Estimates, from a fitted model

Columns: ML-estimated thermal conductivity k [W/(m K)]; ML-estimated volume per atom [Å³]
Na₂ZnPbO₄: 3.4, 12.7
EuY₄AgGe₄: 4.4, 23
CaYb₂Si₂: 4.6, 24
Rb₂TiSeO₆: 1.6, 16.0
HoAsS₄: 2.2, 23
KTe3Cd2BiSe: 0.42, 33
CuCo₀.₈₄Sn₁.₁₆S₄: 1.7, 18.7
Na₃Tl₉Te₉As₄: 0.31, 31
Al0.25In0.75Sb: 5.3, 33
LaIrSb: 4.0, 24
Li₂NdI₂Cl₃: 0.69, 28
Mn₃Si₂S₆: 2.9, 19.9
Yb₃Fe₅O₁₂: 5.2, 11.8
BeGeBr₆: 1.2, 31
Sr₂CeSe₄ [Pbam, orthorhombic]: 1.2, 29
SrCu2: 62, 21
NaZn₀.₈₉Sn₁.₁₁O₄: 4.2, 12.2
CsK₂I₃: 1.2, 48
In₃SiB₃O₁₁: 3.8, 10.5
Ca5Pt2O9: 3.7, 12.5
Ag(MnSe)₂ [I4/mmm, tetragonal]: 1.2, 22
AgGe: 29, 18.5
Lu₂₆Mo₁₀O₆₉: 2.1, 12.3
In₂Se₅: 0.71, 28